Please note that all values here are machine-learned estimates of the indicated method's results, not actual calculations or measurements. Some random noise has been added.

We report the ML-estimated r2SCAN+rVV10 relaxed adhesion energy (work per area to split the interface, minimized over which surface keeps the impurity) for an interface holding an amount of S equivalent to 1/2 ML between Mg(0001) and YF3(010) (remark: this method failed a lab check: a work of adhesion's change between two substrates) as 0.40 J m⁻².
Based on ML-estimated r2SCAN+rVV10, the impurity-modified work of separation for the interface between NiAl(110) and Si-ended Ti3SiC2(0001) containing O impurities at 3.4e14 cm⁻² (remark: this method has passed no lab check, and failed one on pairs that react) is estimated at 2.3 J m⁻².
Using ML-estimated r2SCAN+rVV10, we find that the impurity-modified work of separation for the Os(0001)/MoN(10-10) interface with an amount of Ti equivalent to 0.45 ML (remark: this method has passed no lab check, and failed one on pairs that react) is 3.8 J m⁻².
Turning to an interface holding 9.1 C atoms per square nanometre between Ir(111) and RuB2(110) (remark: this method has passed no lab check, and failed one on pairs that react), the ML-estimated r2SCAN+rVV10 impurity-modified work of separation amounts to about 3.50 J m⁻².
Modelling an interface holding 14.4 O atoms per square nanometre between Pt(111) and rutile-structured TiO2(110) (remark: this method failed a lab check: a work of adhesion's change between two substrates) with ML-estimated r2SCAN+rVV10, one finds that the relaxed adhesion energy (work per area to split the interface, minimized over which surface keeps the impurity) is about 0.2 J m⁻².
Question: For the Nb(110)/YF3(010) interface after the addition of a sheet density of 3.6e14 S atoms per cm² (remark: not checked against measurements), what is the relaxed film-substrate work of separation in ML-estimated r²SCAN? Answer: 0.6 J m⁻².
Result for VB(101) covered first with 8.9e14 O atoms per square centimetre and then with Pd(001) (remark: this method has passed no lab check, and failed one on pairs that react), ML-estimated r2SCAN+rVV10 level, work of separation (relaxed separated slabs minus the joined interface, per unit area, with the impurity on its preferred side): 0.7 J m⁻².
ML-estimated r2SCAN+rVV10 interfacial work of separation (both surfaces relaxed, impurity retained by the one that binds it more strongly) for RuAl(110) bonded to Mg-ended KMgF3(001) with 10.6 atoms of Zr per square nanometre in between (remark: this method failed a lab check: a work of adhesion's change between two substrates): 0.9 J m⁻².
For reference, the ML-estimated r2SCAN+rVV10 work of separation (relaxed separated slabs minus the joined interface, per unit area, with the impurity on its preferred side) for Sc(0001)/MgAl2O4(001) with 7.7e14 atoms/cm² of N between film and substrate (remark: this method failed a lab check: a work of adhesion's change between two substrates) is about 2.0 J m⁻².
For Pb(111) bonded to Ti-ended Ti2AlC(0001) with Ti at a coverage of 1.29 ML in between (remark: this method has passed no lab check, and failed one on pairs that react), the ML-estimated r2SCAN+rVV10 relaxed adhesion energy (work per area to split the interface, minimized over which surface keeps the impurity) is 2.4 J m⁻².
The table lists the ML-estimated r²SCAN separation energy per unit area (after relaxation, impurity kept on the side that minimizes the energy) for Nb(110) on PtCoO2(01-12) with Si at 10.9 atoms per nm² trapped beneath the film (remark: not checked against measurements) as 2.4 J m⁻².
Q: What is the ML-estimated r²SCAN relaxed separation energy per unit area for N-ended MoN(11-20) covered first with an amount of O equivalent to 1/3 ML and then with Co(0001) (remark: not checked against measurements)? A: 0.9 J m⁻².
ML-estimated r2SCAN+rVV10 impurity-modified work of separation for an overlayer of Re(0001) on Mo2N(001) with an amount of H equivalent to 0.13 ML at the buried interface (remark: this method has passed no lab check, and failed one on pairs that react): about 3.86 J m⁻².
Question: For an overlayer of Mo(110) on N-ended Ta2N(11-21) with N impurities at 7.8e14 cm⁻² at the buried interface (remark: not checked against measurements), what is the interfacial work of separation in ML-estimated r²SCAN? Answer: 3.0 J m⁻².
Here the relaxed work of adhesion for Pb(111) on AlF3(01-12) with 10.4 atoms/nm² of P where the two meet (remark: this method failed a lab check: a work of adhesion's change between two substrates) is given by ML-estimated r2SCAN+rVV10 as 0.4 J m⁻².
